These calculated values have been blurred a little, so none is exact.

The approximate r2SCAN+rVV10 with HSE06 band edges data give the electron barrier for Fe(110)/BaF2(111) as about 2.63 eV.
In the case of a SrSnO3/BiAlxSc1−xO3 (x = 0.25) heterostructure, pseudomorphic on PrScO3(001) (remark: this method failed a lab check: barrier for electrons), the electron barrier from the first layer into the second from approximate dielectric-dependent hybrid + SOC is 0.10 eV.
In the case of a defect pair of substitutional hafnium on the silicon site and fluorine at an interstitial site (Hf_Si–F_i) in low quartz (silica) (remark: the host may rearrange around Hf_Si–F_i(0); Hf_Si–F_i can rearrange into a lower defect; F_i can rearrange into a lower defect), the binding energy (positive if they attract) (between neutral defects) from approximate hybrid DFT (HSE06) is about 0.75 eV.
For a Σ3 (111) twin boundary in molybdenum with oxygen replacing the host atom at one spacious site per 2 boundary unit cells, approximate HSE06 (Ansatz, on a learned potential's structure, coarse mesh) gives the segregation energy per defect as -1.93 eV.
Result for Pb replacing Ge or Si at the interface between Ge and the Si(001) substrate (sheet concentration of 1.69×10¹⁴ atoms/cm²), approximate DFT (r2SCAN) level, segregation energy (from the interior of Ge): about 0.1 eV.
Density functional theory with approximate hybrid DFT (HSE06) puts the energy relative to the main interface site (in place of Ge, in the third atomic layer of Ge) for Bi substituting for Ge at the interface between GaAs and the Ge(001) substrate (sheet concentration of 1.55×10¹⁴ atoms/cm²) at about 0.02 eV.
